Formula, Space group, Case, Functional, Remark, Acceptor ionization energy (0/-) [eV]
Sn2Zr3Se8, "C2/m, #12", Ti_Zr, ML-r2SCAN+rVV10 with HSE06 band edges, further charges may be stable, 0.68
InAg2BS4, "I-4, #82", Co_In, ML-r2SCAN with HSE06 band edges, further charges may be stable, 0.76
Cs3(B12H12)At, R-3m, H vacancy, ML-r2SCAN with HSE06 band edges, further charges may be stable, 4.12
CaAgAs, P63/mmc, interstitial As, ML-r2SCAN with HSE06 band edges, further charges may be stable, 0.00
Ba2Sc2(Bi2O5)(BiO3)2, C2/c, Mg on Sc's site, ML-DFT-HSE06, further charges may be stable, 0.52
Rb2PdF6, Fm-3m, interstitial H, ML-DD-RSH-CAM, further charges may be stable, 6.79
ZnAgPS4, "Pna2_1, #33", V_Zn, ML-r2SCAN with HSE06 band edges, further charges may be stable, 0.82
InAsF6, R-3, F vacancy, ML-DFT-HSE06, further charges may be stable, 1.72
TiSiO4, F-43m, Mg on Ti's site, ML-DFT-HSE06, further charges may be stable, 1.56
P28H16Cu2FeN12, P-1, H vacancy, ML-DFT-HSE06, further charges may be stable, 1.50
Ti2In2O7, "C2/m, #12", Mg_In, ML-r2SCAN with HSE06 band edges, further charges may be stable, 1.09
Ag3VSe4, P-43m, interstitial V, ML-r2SCAN with HSE06 band edges, further charges may be stable, 1.15
SnMgTl2Se4, "I-42m, #121", Se_Sn, ML-DFT-HSE06, further charges may be stable, 0.73
SrLi2SiO4, "Ama2, #40", F_O, ML-DFT-HSE06, further charges may be stable, 5.46
GeSiS3, "P2_1/c, #14", O_S, ML-DFT-HSE06, further charges may be stable, 2.70
GeIrSe, "P2_1, #4", As_Se, ML-DFT-HSE06, further charges may be stable, 0.01